# Output of a DFT surrogate for possibly hypothetical materials

We ran ML-r2SCAN on Ca5IrPd2 (Pbam) and found that its Drude plasma energy ħΩ_p is 2.55 eV. We ran ML-r2SCAN on ZrMo5C2 (P4/mmm) and found that its estimated band gap is 0.00 eV. We ran ML-HSE06 with spin–orbit coupling on the ZnSe/GaP heterojunction grown on GaAs(001) (remark: this method failed a lab check) and found that its conduction-band offset (GaP minus ZnSe) is -0.06 eV. When the (130) surface of ZrSnGeO6 (Cmm2) is calculated with ML-RPBE, the H adsorption energy (RPBE) is -0.64 eV. When Li2CaTiO4 (P2/m) is calculated with ML-r2SCAN, the estimated band gap is 2.72 eV. We ran ML-r²SCAN+D4 on a (0001)-oriented surface of In3SiCl5 (P321) and found that its ionization potential is 5.54 eV. We ran ML-r²SCAN+rVV10 on glassy Si13Ge14Sn32Se41 (remark: a learned potential made the glass) and found that its energy of formation ΔEf is -0.16 eV atom⁻¹. When a (110)-oriented surface of NiPd3 (Pmm2) is calculated with ML-r2SCAN, the r2SCAN Ead(NH3) is -0.96 eV.